Machine-learning estimates, not calculations

When the nearest-neighbour pair of Lu substituting for Al and K substituting for Al in α-Al2O3 is calculated with surrogate HSE06 (remark: shallow levels aren't counted), the 0/-1 level relative to the VBM is 1.74 eV.
When a Mo atom occupying a Ga site paired with Mo replacing a Ga atom in beta-Ga2O3 (space group C2/m) is calculated with ML-estimated HSE06, the binding energy (positive if they attract) (Fermi level at the conduction band's bottom) is 0.19 eV.
When an Ag_Si substitution next to a Cu atom at an interstitial site in Si2N2O (space group Cmc21) is calculated with ML-estimated HSE06, the reaction energy gain for Ag_Si(-3) + Cu_i(-1) → Ag_Si–Cu_i(-4) is -0.27 eV.
We ran ML-HSE06 on the C_i-Li_i complex in wurtzite ZnO and found that its binding energy (positive if they attract) (C_i(+2) + Li_i(+1) → C_i–Li_i(+3)) is -0.8 eV.
We ran estimated HSE06 on the Sc_Si-Sn_Si pair in β-Si3N4 (remark: shallow levels aren't counted) and found that its transition level above valence band (-1/-3) is 4.59 eV.
We ran ML-estimated HSE06 on a copper atom at an interstitial site beside titanium at a carbon site in diamond (C) and found that its binding energy of the complex formed via Ti_C(0) + Cu_i(+1) → Ti_C–Cu_i(+1) is 0.79 eV.
We ran estimated HSE06 on the 1NN complex of Be substituting for Al with a single Na atom replacing Al in wurtzite AlN (space group P63mc) and found that its fixed-charge binding energy (q = -2) is 0.11 eV.
When vanadium at an interstitial site paired with P substituting for Ge in zinc-blende Si₀.₅Ge₀.₅ (ordered alloy) is calculated with estimated HSE06 hybrid DFT, the binding energy (positive if they attract) (between neutral defects) is 0.54 eV.
When the Be_i-Fe_i pair in wurtzite GaN (space group P63mc) is calculated with surrogate HSE06, the pair binding energy for a Fermi level at the conduction band's bottom is 0.6 eV.
We ran surrogate HSE06 on F_O–V_O pair in charge state +3 in tetragonal SrTiO3 and found that its migration barrier is 0.73 eV.
When substitutional O on the C sublattice beside As at a C site in 4H-SiC (space group P63mc) is calculated with ML-predicted HSE06 (remark: shallow levels aren't counted), the (+3/+1) level measured from the valence band maximum is 1.31 eV.
We ran ML-r2SCAN on migration of interstitial phosphorus in HfO2 (space group P21/c) (monoclinic, charge +1) and found that its activation energy for migration is 2.26 eV.
When a nearest-neighbor pair of Ge at a Zr site and C on the O site in Hf0.5Zr0.5O2 in hafnia's polar orthorhombic form, with Hf and Zr in alternate (001) planes is calculated with estimated HSE06 (remark: shallow levels aren't counted), the thermodynamic +6/+4 level above the valence band is 2.03 eV.
We ran estimated HSE06 on the first-neighbour pair formed by an interstitial K atom and Mg at a site normally held by Be in wurtzite BeO and found that its E_B (neutral) is 0.84 eV.
When Ga on As's site next to Y on Ga's site in zinc-blende GaAs is calculated with ML-predicted HSE06, the binding energy (positive if they attract) (Ga_As(-2) + Y_Ga(0) → Ga_As–Y_Ga(-2)) is -0.03 eV.
When Ge_int in the +2 charge state in ZnSe (zinc-blende) is calculated with estimated r2SCAN, the long-range migration barrier is 0.85 eV.
When Fe migration by the interstitial mechanism in InGaAs2 (space group P-4m2) (ordered zinc-blende, charge 0) is calculated with ML-HSE06, the kinetic barrier to long-range diffusion is 0.34 eV.
When a complex of germanium at a zinc site and an extra, interstitial nickel atom in zinc-blende ZnS is calculated with ML-estimated HSE06 (remark: shallow levels aren't counted), the transition level below conduction band (+2/0) is 1.73 eV.
We ran surrogate HSE06 on B on In's site next to Hf on In's site in bixbyite In2O3 and found that its pair binding energy for a Fermi level at the host's own trapped hole's level is -0.04 eV.
We ran ML-predicted HSE06 on substitutional Ba on the Si sublattice paired with substitutional C on the O sublattice in α-quartz SiO2 (space group P3221) and found that its association energy for Ba_Si(-2) + C_O(-2) → Ba_Si–C_O(-4) is -2.12 eV.
When P interstitial, q = +5 in MgO (rock-salt) is calculated with estimated r2SCAN, the hopping barrier for long-range diffusion is 3.27 eV.
We ran surrogate HSE06 on a complex of substitutional Hf on the W site and a single Mg atom replacing W at nearest-neighbour separation in 2H-WS2 and found that its pair binding energy at total charge -1 is 0.93 eV.
When the first-neighbour pair formed by Zr occupying one Mo site and one C atom in place of a host S atom in bulk 2H-MoS2 is calculated with ML-HSE06, the energy lowering upon pairing, C_S(0) + Zr_Mo(-2) + 2 h⁺ → C_S–Zr_Mo(0) is 0.77 eV.
When interstitial cadmium diffusion in ZrO2 (space group P42/nmc) (tetragonal, charge 0) is calculated with estimated r2SCAN, the rate-limiting migration barrier is 1.28 eV.
When Au interstitial with charge -1 in InP (zinc-blende) is calculated with ML-predicted r2SCAN, the migration barrier is 0.77 eV.
When the Cd_La substitutional defect paired with Li at a site normally held by La at nearest-neighbour distance in hexagonal La2O3 is calculated with ML-estimated HSE06, the pair binding energy (Cd_La(-1) + Li_La(-2) → Cd_La–Li_La(-3)) is 0.03 eV.
We ran estimated HSE06 on a complex of Ge occupying one Si site and Pd on the Si sublattice at nearest-neighbour separation in silicon and found that its neutral binding energy is 0.1 eV.
When the As_O substitutional defect as a nearest neighbour of the Be_i defect in ceria (CeO2) is calculated with ML-estimated HSE06, the stabilization energy of the pair in As_O(+1) + Be_i(+2) → As_O–Be_i(+3) is 0.27 eV.
When Hf on Ga's site next to Re on Ga's site in crystalline InGaZnO4, with Ga and Zn ordered in rows is calculated with ML-predicted HSE06, the binding energy for Hf_Ga(+1) + Re_Ga(0) → Hf_Ga–Re_Ga(+1) is 0.26 eV.
When the first-neighbour pair formed by interstitial N and Sr on the Zn sublattice in zinc-blende ZnTe is calculated with estimated HSE06, the binding energy (positive if they attract) (Sr_Zn(0) + N_i(-1) → Sr_Zn–N_i(-1)) is 0.2 eV.
When Hf interstitial, q = +1 in cuprite Cu2O is calculated with ML-r2SCAN, the migration enthalpy is 1.03 eV.
We ran estimated HSE06 on the +1 state of interstitial As in bixbyite Sc2O3 and found that its hopping barrier for long-range diffusion is 1.35 eV.